Every entry in this file is a machine-learned estimate of what the listed functional would return, not a calculated or measured result. Some random noise has been added.

Method: ML-r2SCAN; property: segregation energy (energy change on moving the dopant from inside the semiconductor to its most stable interface site); structure: an interstitial Pt atom located at the Ge(001)/Ir2Si boundary (remark: an idealized interface); value: about -1.8 eV.
With exchange and correlation described by ML-r2SCAN, the segregation energy (energy change on moving the dopant from inside the semiconductor to its most stable interface site) for a single N interstitial at the interface of WGe2 (MoSi2 type) on Si(001) (remark: an idealized interface) is -1.0 eV.
In this work, the segregation energy (final minus initial energy as the dopant leaves the semiconductor interior for the best interface site) for the Nb_i defect at the interface of Sb (arsenic type) on Ge(001) (remark: an idealized interface) at the ML-r2SCAN level is about -1.9 eV.
Modelling the HfSi/SiGe(001) heterointerface hosting the S_Si substitutional defect (remark: an idealized interface) with ML-r2SCAN, one finds that the minimum segregation energy (interface minus semiconductor interior, at the most favourable site) is -3.02 eV.
Based on ML-r2SCAN, the segregation energy (best interface site versus semiconductor bulk, negative values favour pile-up) for the Ti interstitial placed at the RhSi (FeSi type)-on-Si(110) interface (remark: an idealized interface) is estimated at -1.8 eV.
Modelling Ni3Si on SiGe(001) with a single Li interstitial at the interface (remark: an idealized interface) with ML-r2SCAN, one finds that the segregation energy (negative when the best interface site is more stable than a site inside the semiconductor) is -1.1 eV.
The table lists the ML-r2SCAN segregation energy (energy change on moving the dopant from inside the semiconductor to its most stable interface site) for a single Hf interstitial at an interface site in the Zr/Ge(001) stack (remark: an idealized interface) as -3.8 eV.
For the dopant segregation energy (positive if the dopant prefers the semiconductor interior to every interface site) of Be occupying one Si site in the interfacial region of PdSn3/Si(110) (remark: an idealized interface), ML-r2SCAN yields -1.4 eV.
Result for one Cr atom in an interstitial position at the interface of SiGe(110) with an overlayer of WSi2 (remark: an idealized interface), ML-r2SCAN level, interfacial segregation energy: about -1.2 eV.
Modelling the Sb_Si substitutional defect at the junction of Hf5Ge3 and Si(110) (remark: an idealized interface) with ML-r2SCAN, one finds that the energy of segregation (dopant at the optimal interface site minus dopant in the semiconductor) is about -1.3 eV.
In the ML-r2SCAN description of one C atom in place of a host Si atom at the junction of Pt2Sn3 (relaxed from COD 1522860) and Si(001) (remark: an idealized interface), the segregation energy per atom (most stable interface position minus a position inside the semiconductor) is about -0.7 eV.
Note that the ML-r2SCAN segregation energy for Sb on a host lattice site at the junction of LaSi and Ge(110) (remark: an idealized interface) is about -1.4 eV.
